* Ba₂CaWO₆(101)/BaGeO₃(001) heterojunction: ML-r2SCAN+rVV10 with HSE06 band edges valence-band offset (film minus the substrate) 1.5 eV
* F-43m BP(110) on P-3m1 Th2N2S(0001): ML-r2SCAN+rVV10 with HSE06 band edges valence-band offset (film minus the substrate) 0.7 eV
* P63/mmc LaSeF(0001) on P-3m1 CaMg2Bi2(0001): ML-r2SCAN+rVV10 with HSE06 band edges valence-band offset (film minus the substrate) -2.5 eV
* Pnnm FeAs2(010) on P21/m ZrSe3(001): ML-r2SCAN+rVV10 with HSE06 band edges valence-band offset (film minus the substrate) -0.3 eV